Estimated by a model fitted to DFT

## monoclinic HfO2, interstitial N beside interstitial Cu
ML-HSE06 results
fixed-charge binding energy for Cu_i(+1) + N_i(-1) → Cu_i–N_i(0): 0.86 eV

## In0.5Ga0.5As, with In and Ga in alternate (001) planes (the real alloy is mostly random), S_As-Cr_i pair
ML-estimated HSE06 results
fixed-charge binding energy for S_As(+1) + Cr_i(+1) + 2 e⁻ → S_As–Cr_i(0): 0.04 eV

## alpha-quartz SiO2 (P3221), B-on-Si substitution immediately neighbouring Ag at a site normally held by Si
ML-predicted HSE06 results
stabilization energy of the pair in Ag_Si(-1) + B_Si(0) → Ag_Si–B_Si(-1): 1.78 eV

## 4H-SiC (P63mc), complex of silicon at a carbon site and an extra, interstitial iron atom
ML-predicted HSE06 results
binding energy (Fermi level at the conduction band's bottom): 0.35 eV

## bulk 2H-WS2, substitutional O on the S sublattice paired with Sn on the W site
ML-predicted HSE06 results
equilibrium binding energy at the valence band's top: 0.25 eV

## beta-Si3N4 (P63/m), nearest-neighbour pair of Mg at a site normally held by Si and a single Fe atom replacing Si
estimated HSE06 results
binding energy (positive if they attract) (Fe_Si(+1) + Mg_Si(0) → Fe_Si–Mg_Si(+1)): 0.9 eV

## cubic GaAs, nearest-neighbour configuration of the Cu interstitial and one Cr atom in an interstitial position
estimated HSE06 results
binding energy associated with Cr_i(0) + Cu_i(+1) + e⁻ → Cr_i–Cu_i(0): 0.55 eV

## α-GaN, substitutional Sb on the Ga site and substitutional Zn on the Ga site side by side
surrogate HSE06 results
binding energy for all-neutral constituents: 3.8 eV

## h-BN (P63/mmc), single Al atom replacing B immediately neighbouring Nb occupying one B site
surrogate HSE06 results
binding energy (positive if they attract) (Fermi level at the valence band's top): 0.42 eV

## silicon, cobalt interstitial paired with a sodium atom at an interstitial site
surrogate HSE06 results
binding energy for all-neutral constituents: 0.23 eV

## anatase (TiO2), Ga on Ti's site next to W on Ti's site
ML-predicted HSE06 results
binding energy for E_F pinned at the host's own trapped hole's level: 0.05 eV

## zinc-blende GaSb, nearest-neighbor pair of a F_i interstitial and Se substituting for Sb
estimated HSE06 results
binding energy for all-neutral constituents: 1.22 eV

## bixbyite In2O3, Be_In-V_In complex
estimated HSE06 results
neutral-state association energy: 1.2 eV

## tetragonal SrTiO3, complex of a Ge atom occupying a Sr site and an extra, interstitial Li atom
surrogate HSE06 results
neutral-state association energy: 0.44 eV

## monoclinic ZrO2, complex of Sc in place of one Zr atom and a Ni atom at an interstitial site
estimated HSE06 results
energy gain upon Sc_Zr(0) + Ni_i(+3) → Sc_Zr–Ni_i(+3): 0.65 eV

## germanium, complex of oxygen replacing a germanium atom and interstitial lithium
ML-estimated HSE06 results
stabilization energy of the pair in O_Ge(-2) + Li_i(+1) → O_Ge–Li_i(-1): 1.34 eV